Estimates, from a fitted model

Thanks — so P6̄m2 SrAl₀.₉₇Ga₀.₀₃Ge has an ML-estimated Debye temperature θ_D of 291 kelvins, right?
As for Ca2O (P4/nmm), its ML-estimated Debye temperature is 337 K.
At room temperature, PSeI₃F₆ has an ML-estimated characteristic Debye temperature of 140 K.
The ML-estimated Debye temperature of Ti₄Pd₂O [Fd3̄m] equals 324 K.